Properties predicted by machine learning:

* Ag4ThTe4 (space group I-42m), at 300 K: ML-r2SCAN+rVV10 heat capacity at constant volume (Cv) 1.38 MJ/(m³ K)
* Hf₆NbPd₂ (space group P-62m): ML-r²SCAN N(EF) 0.95 per eV per atom